Estimated by a model fitted to DFT

P6_3/mcm Y5Ge3(10-10) on a Pm-3m LiTl(100) substrate was studied in ML-estimated r²SCAN+rVV10, where its work of separation equals 1.89 J/m². Within ML-estimated r²SCAN+rVV10, Cmcm Fe3Al2Si4(010) on a Pnma Ni2Si(001) substrate is found to have a work of separation of 3.94 J/m². Pm-3m LuMg(100) on a Fm-3m KBr(100) substrate was studied in ML-estimated r²SCAN+rVV10 (remark: this method failed a lab check: work of separation), where its work of separation equals 0.35 J/m². Within ML-estimated r²SCAN+rVV10, Cmcm YGe3(010) on an I-4 ZnAl2Se4(100) substrate (remark: this method failed a lab check: work of separation) is found to have a work of separation of 1.38 J/m². Within ML-estimated r²SCAN+rVV10, Al3Sc(111) on GaPO4(01−12) (berlinite structure) (remark: this method failed a lab check: a work of adhesion's change between two substrates) is found to have a work of separation of 1.47 J/m². Pbam Ru5Si3(010) on Cmcm ScGe2(010) was studied in ML-estimated r²SCAN+rVV10, where its work of separation equals 3.79 J/m². Fm-3m YP(100) on Pm-3n Nb3Pt(100) was studied in ML-estimated r²SCAN+rVV10, where its work of separation equals 2.54 J/m². Within ML-estimated r²SCAN+rVV10, Pm-3m MgPd(100) on a P6_3mc ZnO(10-10) substrate (remark: this method failed a lab check: work of separation) is found to have a work of separation of 1.8 J/m². Within ML-estimated r²SCAN+rVV10, R-3m As(0001) on a P4_2/mnm TaO2(100) substrate is found to have a work of separation of 0.28 J/m². Fm-3m Ir(110) on a Fd-3m YPt2(110) substrate was studied in ML-estimated r²SCAN+rVV10, where its work of separation equals 5.02 J/m². Within ML-estimated r²SCAN+rVV10, Pm-3n Nb3Pt(110) on a R-3m MoB2(01-12) substrate is found to have a work of separation of 5.34 J/m². Within ML-estimated r²SCAN+rVV10, P63mc InN(11-20) on F-43m CdS(100) is found to have a work of separation of 1.48 J/m².